Machine-learning estimates, not calculations

Formula  Space group  Case  Functional  Binding energy of the complex for Li_Hf′′′ + Vac_O^{•} → (Li_Hf-Vac_O)′′ (positive if bound) [eV]
monoclinic HfO2  P21/c  Li_Hf–Vac_O pair  ML-estimated HSE06  1.46